Estimates, from a fitted model

Columns: ML-estimated elastic stiffness c_13 [GPa]; ML-estimated melting temperature [kelvin]; ML-estimated bulk modulus [GPa]; ML-estimated total thermal conductivity [W/(m K)]; ML-estimated enthalpy of formation [eV/atom]
W3C2O10 | 37, 1100, 60, 4.4, -1.8
Sm0.2Gd0.8 | 22, 1400, 36, 6.5, -0.07
Sr(HO)2 | 10, 1000, 32, 8, -2.0
Rb1.88Tl0.12O | 13, 830, 25, 0.9, -1.2
CrN2 (space group R-3m) | 160, 1900, 330, 56, -0.38
Ba1.8Sr1.2MgNb2O9 | 72, 2000, 130, 1.8, -3.2
Rh2Pb3 | 73, 1000, 90, 12, -0.19
NaNiBr3 (space group P63/mmc) | 10, 850, 19, 1.2, -1.1